ML estimates for known or invented materials (not simulated directly)

| crystal | symmetry | case | method | remark | result |
|---|---|---|---|---|---|
| monoclinic Na3Th2NpN6 | C2/m | nitrogen vacancy, at the allowed chemical potentials that minimize its formation energy | ML-r²SCAN with HSE06 band edges | further charges may be stable | E_form (EF at midgap) 0.58 eV |
| non-crystalline tantalum germanium titanium oxide (Ta0.65Ge0.25Ti0.1O2.325) | - | - | ML-DFT (r2SCAN) | a learned potential made the glass | static dielectric constant 15.2 |
| monoclinic Ga2O3 | C2/m | hydrogen interstitial, at the allowed chemical potentials that minimize its formation energy | ML-r²SCAN with HSE06 band edges | further charges may be stable | E_form (EF at midgap) -0.03 eV |
| tetragonal MgSnP2 | I-42d | cobalt on the tin site | ML-r²SCAN with HSE06 band edges | further charges may be stable | acceptor ionization energy (0/-1) 0.88 eV |
| monoclinic AgZnInSe3 | Cm | indium vacancy | ML-hybrid DFT (HSE06) | further charges may be stable | acceptor ionization energy (0/-1) 0.19 eV |
| tetragonal NaGaSi (001) surface | P4/nmm | - | ML-DFT (r2SCAN) | - | vacuum work function 2.39 eV |
| rhombohedral YLaF6 | R-3 | La–Y exchange defect, charge: 0 | ML-DFT (r2SCAN) | - | ΔE for site exchange of a nearby atom pair 0.74 eV |
| Pd(111) deposited on valentinite-type Sb2O3(100) | - | - | ML-r²SCAN+rVV10 with HSE06 band edges | - | electron barrier height 1.61 eV |
| rhombohedral CeSb2C2O3 | R3m | - | ML-DFT (r2SCAN) | - | predicted energy gap 0.38 eV |
| tetragonal Lu2Au2Zn | P42/mnm | - | ML-DFT (r2SCAN) | - | ħω_p 3.94 eV |
| tetragonal In2GaSnSb8 | I4/mmm | - | ML-r²SCAN+rVV10 | - | formation energy from the elements 0.04 eV atom⁻¹ |
| orthorhombic Sr3Ag2Al9 | Pmmm | neutral strontium vacancy, Sr-rich conditions | ML-DFT (r2SCAN) | - | defect formation energy 2.61 eV |
| a-SiO2/(Eu,Yb)Ox/a-HfO2 (Eu:Yb = 50:50 in the interlayer) | - | - | ML-DFT (r2SCAN) | a learned potential made the glass; this method failed a lab check; the HfO2 is largely crystalline | Vth change -0.343 V |
| ZnAsPS6 | P3 | - | ML-r²SCAN and r²SCAN+rVV10 | - | electronic dielectric constant 6.33 |
| cubic Ir | Fm-3m | isolated Ru solute atom | ML-DFT (r2SCAN) | - | dissolution energy from the elemental solute -0.16 eV |
| F-43m AlP(111)B on R-3m CaGa2As2(20-25) | - | - | ML-r²SCAN+rVV10 with HSE06 band edges | - | hole barrier from the film into the substrate -2.14 eV |
| HC3 | F-43m | - | ML-QSGW | - | predicted energy gap 6.00 eV |
| non-crystalline scandium aluminum tantalum silicon oxide (Sc0.42Al0.27Ta0.21Si0.1O1.76) | - | - | ML-hybrid DFT (HSE06) | a learned potential made the glass | predicted electronic band gap taking tail states into account 5.14 eV |
| InAlAs2 channel with an amorphous LuN0.14O1.29 dielectric | - | - | ML-r²SCAN with hybrid band edges | a learned potential made the glass; this method failed a lab check | CBO (insulator minus the semiconductor) 1.54 eV |
| monoclinic MgWO4 | P2/c | gallium on the magnesium site | ML-hybrid DFT (HSE06) | further charges may be stable | E(+1/0) - E_VBM 4.11 eV |
| non-crystalline Al25.5Si13.7O51.1N9.7 | - | - | ML-r²SCAN+rVV10 | a learned potential made the glass | ΔEf -2.77 eV atom⁻¹ |
| film of C2/c Ta6S(001) on R-3m Sb2Te3(0001) | - | - | ML-r²SCAN+rVV10 | this method failed a lab check | work of separation 2.47 J/m2 |
| trigonal Li2Ba3Zr(AsO4)4 | P3 | - | ML-DFT (r2SCAN) | - | modulus of rigidity (G) 27.7 GPa |
| rhombohedral Lu6TeO12 (0001) surface | R-3 | - | ML-DFT (r2SCAN) | - | surface energy 1.03 J/m2 |